Machine-learning estimates for known or invented materials (not calculations):

Calculations on Eu₂In₅B₄ (space group No. 69) with ML-DFT (r2SCAN) yield a charge-current spin polarization P_j of -18 %.

Calculations on glassy Si₅₇C₃₇H₆ (2.284 g/cc) with ML-r2SCAN with HSE06's shift (remark: a learned potential made the glass; this method failed a lab check) yield a RI at 633 nm of 3.05.

With ML-DFT (r2SCAN), we obtain for ordered LiCd₀.₅Zn₀.₅F₃ (space group No. 146) a splitting of the top two valence bands of 0.007 eV.

Calculations on CuSn(SeO₃)₂ (space group No. 14) with ML-r2SCAN shifted to the HSE06 gap yield an Abbe number of 25.4.

With ML-DFT (r2SCAN), we obtain for ZnGe(AsS4)2 (space group C2/m) a mass density of 3.25 g/cc.

Calculations on a rhombohedral Bi(0001) contact to cubic BaO(100) with ML-r2SCAN+rVV10 with HSE06 band edges (remark: this method failed a lab check) yield a barrier height Φ_Bp of 1.60 eV.

With ML-DFT (r2SCAN), we obtain for Ra₅Sb₂O₂ (space group No. 123) an atomic volume of 37.0 A^3/atom.

Calculations on C32H16S2N8Sn (space group P-1) with ML-r2SCAN with spin–orbit coupling yield a CB spin splitting of 0.0 meV.

Calculations on Sr₂VO₄F (space group No. 61) (calculated at 300 K) with ML-DFT (r2SCAN) yield a κ_L along c of 1.74 W/m·K.

With ML-DFT (r2SCAN), we obtain for SrIr₂Ag₂ (space group No. 129) a mass density of 11.2 g/cc.

Calculations on Cr₅Ga (space group No. 189) with ML-DFT (r2SCAN) yield a charge-current spin polarization P_j of 18 %.

With ML-DFT (r2SCAN), we obtain for Ba₂Sn₅Ir₂ (space group No. 10) an average elastic wave velocity v_m of 2.02 km s⁻¹.